Q: What does ML-r2SCAN+rVV10 give for a dilute Ag solute in Zn [R-3m]?
A: The solution energy relative to the elemental solute is 0.33 eV.

Task: estimate the ML-r2SCAN result for YIr2/SiGe(100).
Answer: interfacial energy γ 0.05 J m⁻²